Estimated by a model fitted to DFT

## LaAlO3 in R-3c, interstitial Mn atom [+2], rhombohedral
ML-predicted HSE06 results
migration barrier: 1.42 eV

## germanium, mobile interstitial Ta in the +1 charge state
estimated HSE06 results
migration barrier: 1.6 eV

## ZrO2, Co interstitial in charge state +2, monoclinic
surrogate HSE06 results
migration energy: 3.1 eV

## Cu2O in Pn-3m, Zr migration by the interstitial mechanism, cuprite, charge +4
ML-predicted r2SCAN results
long-range migration barrier: 1 eV